Estimates, from a fitted model

Each compound, then its ML-estimated band gap [electron-volts]
Ca4Ga4FeMoO14, 2.97
Tl₁.₄K₀.₆Cu₂SnS₄, 1.46
YbTa₂BiO₈, 3.72
Al0.54In0.46P, 2.32
Rb₃N, 1.06
Ga₅.₄Bi₀.₆Te₁₀Pb, 0.80
CsLi₀.₃₁W₁.₆₉O₆, 3.55
Cs₂AgSb₀.₁₅Bi₀.₈₅I₂Br₄, 2.18
V2Tl4O11, 2.31
FeSbSe₂O, 0.95
Zn₀.₅₆Mg₀.₄₄Ir₂O₄, 2.06
CeCoS3, 0.61
NaYSe₂, 3.23
Cd₀.₉₂Ba₀.₀₈Te, 1.57
KSnBiS₃, 1.46
MgZnV₂O₇, 2.71
Ca₀.₂₈Sn₀.₇₂S, 1.22
LiIn(GeSe₃)₂, 2.25
Y₃Ni₀.₅Sn₀.₆Si₀.₄S₇, 1.78
Na₂MnCl₃.₈I₀.₂, 4.72
Mo₀.₉W₀.₁Se₂, 1.50
EuTaAgS₃, 1.02
Fe0.83Co0.17As2, 0.17
Co2.4Cd1.6As2Cl3, 1.30
Zn₀.₃₉Co₂.₆₁O₄, 1.70
GdV0.74Zn0.26O3, 1.65
Ba₀.₀₆Ca₀.₉₄Cu₂O₂, 3.32
K2Mn4Ga2Ge3S14, 2.81
KSi₃P₃, 2.02
Tl₂GeO₃, 2.84
Mg₂C, 1.62
Be3As2S7, 2.44